* a-Hf0.9La0.1O1.95/ML WSe2 stack: ML-r2SCAN with hybrid band edges (remark: a learned potential made the glass; this method failed a lab check) electron barrier 1.78 eV
* (Sm,Sc)O_x-inserted amorphous SiO2/HfO2 (inserted cations: 75% Sm, 25% Sc): ML-r²SCAN (remark: a learned potential made the glass; this method failed a lab check; the HfO2 is largely crystalline) threshold shift -0.424 V
* (SiO2)0.753(HfO2)0.216(Ga2O3)0.031 glass: ML-r2SCAN+rVV10 (remark: a learned potential made the glass) formation energy -3.04 eV/atom
* orthorhombic MgGeN2(010) with a tetragonal AgYTe2(100) overlayer: ML-r2SCAN+rVV10 (remark: this method failed a lab check) work of separation 0.88 J/m²
* amorphous Si59Al27Bi14 oxide: ML-r²SCAN (remark: a learned potential made the glass) static dielectric constant 6.29
* Ir2RhAu3 [Imm2]: ML-r²SCAN shear modulus 65 GPa
* Sc2S3 (scandium sesquisulfide) [Fddd], Ti_{Sc} center: ML-r2SCAN with HSE06 band edges (remark: further charges may be stable) transition level above valence band (+1/0) 1.49 eV
* Si4GeRu2AuSe15 [P-1]: ML-r2SCAN+rVV10 energy of formation -0.38 eV/atom
* non-crystalline Fe79Ta10B11 (at.%): ML-r²SCAN (remark: a learned potential made the glass; the modulus is about 15% above a fully relaxed glass's) Young's modulus 156 GPa
* CrMnGa [Imma]: ML-r²SCAN predicted band gap 0.00 eV
* two-layer ZrSnS4 slab: ML-r2SCAN+rVV10 (remark: this method failed a lab check) work of separation 0.262 J/m²
* LiCaTbF6 [P-31c]: ML-HSE (remark: 4f levels left out) predicted band gap 9.80 eV
* CoSb3(PO4)6 [P1]: ML-r2SCAN+U (remark: without LO-TO splitting) top optical phonon 1260 cm-1
* V4W3Al [R3m], (02-21) surface: ML-r²SCAN work function 4.11 eV
* Y2Te2S [R-3m], single Y ↔ Te site swap, charge: 0: ML-r2SCAN+rVV10 energy to exchange two nearby atoms 6.97 eV
* Zn4Se3S [P-43m], As_{Se} center, in the growth that favours it most: ML-r2SCAN with HSE06 band edges (remark: further charges may be stable) formation energy with Fermi level in mid gap 0.56 eV
* Zn0.0625Mg0.9375S0.6875Se0.3125/InP, strained to GaAs (110): ML-HSE06+SOC (remark: this method failed a lab check) electron barrier from the first layer into the second -0.65 eV
* Cs2S2O7 [C2/c], (010) surface: ML-r²SCAN surface energy 0.16 J/m2
* Si0.58Sc0.18Al0.18Ti0.06O1.21N0.4 glass: ML-r²SCAN (remark: a learned potential made the glass) predicted gap with tail states 2.65 eV
* Tl4US4 [C2/m], P_{S} center: ML-r2SCAN with HSE06 band edges (remark: further charges may be stable) transition level above valence band (0/-1) 0.55 eV
* FeAs2 (iron diarsenide) [Pnnm], Ge_{As} center, in the growth that favours it most: ML-r2SCAN with HSE06 band edges (remark: further charges may be stable) formation energy with Fermi level in mid gap 0.72 eV
* Rh4GaGe3 [R3], (10-17) surface: an ML model of the study of adsorption in HSE06 (starting from r2SCAN's structures) adsorption energy of CH3 by HSE06 0.70 eV
* KCa(CO3)2 [C2/c]: ML-HSE predicted band gap 0.00 eV
* KBiWMoO8 [I-4], at 300 K: ML-r²SCAN isotopically pure lattice thermal conductivity 1.02 W/(m K)
* LaInO3/CaZr0.75Ti0.25O3 on BaZrO3(001): an ML model of a dielectric-dependent hybrid+SOC (remark: this method failed a lab check) electron barrier from the first layer into the second -0.47 eV
* monazite-type LaPO4(010)/Zr(0001) interface: ML-r2SCAN+rVV10 with HSE06 band edges electron barrier 2.60 eV
* Lu5InSe4 [I4/mmm]: ML-r²SCAN plasma frequency 3.98 eV
* tetragonal PbClF(001)/cubic AlAs(110) stack: ML-r2SCAN+rVV10 with HSE06 band edges valence offset (film less substrate) -2.92 eV
* Ag2CdO4 [I41/a]: ML-r²SCAN mean electron mass 2.07 m_e
* SnSc2In9 [P4/mmm]: ML-r²SCAN plasma frequency 5.64 eV
* cubic TiRu(100)/monoclinic Cu2SnS3(010) interface: ML-r2SCAN+rVV10 with HSE06 band edges (remark: this method failed a lab check) electron barrier -0.09 eV
* CaLa2CoO6 [C2/m]: ML-r2SCAN+U predicted band gap 1.63 eV